# Learned estimates of DFT results for materials that may not exist (not calculations)

| formula | space group | case | theory | remark | defect's formation energy in mid-gap, under the growth that favours it [eV] |
|---|---|---|---|---|---|
| C6H4B2N2TeCl6 | C2/c | Te-on-Cl antisite | an ML model of the study of a defect (r²SCAN+rVV10, against HSE06's band edges) | further charges may be stable | 1.87 |